# ML estimates for possibly hypothetical materials

compound & functional & remark & electron barrier height [eV] \\
\hline
Sc3CoC4/3C-SiC(100) interface & ML-r2SCAN with HSE06 band edges & this method failed a lab check & 0.27 \\
NbRh3/O-terminated diamond(100) interface & ML-r2SCAN with HSE06 band edges & this method failed a lab check & 3.40 \\
ScB12 on β-Ga2O3(100) & ML-r2SCAN with HSE06 band edges & this method failed a lab check & 0.11 \\
ScRu/GaSb(100) interface & ML-r2SCAN with HSE06 band edges & this method failed a lab check & 0.24 \\
Mo2N/H-terminated diamond(110) interface & ML-r2SCAN with HSE06 band edges & this method failed a lab check & 4.88 \\
VGe2 on ZnO(000-1) & ML-r2SCAN with HSE06 band edges & this method failed a lab check & 0.12 \\
Nb3Os/AlSb(001) interface & ML-r2SCAN with HSE06 band edges & this method failed a lab check & 1.02 \\
PtSn4/O-terminated diamond(100) interface & ML-r2SCAN with HSE06 band edges & this method failed a lab check & 3.40 \\
Ni2In/Ge(111) interface & ML-r2SCAN with HSE06 band edges & this method failed a lab check & 0.60 \\
YIn/BP(110) interface & ML-r2SCAN with HSE06 band edges & this method failed a lab check & 1.37 \\
ScRu/Si(111) interface, with interfacial Se & ML-r2SCAN with HSE06 band edges & this method failed a lab check & 0.36 \\
TaNi2Ga/SiGe(110) interface & ML-r2SCAN with HSE06 band edges & this method failed a lab check & 0.62 \\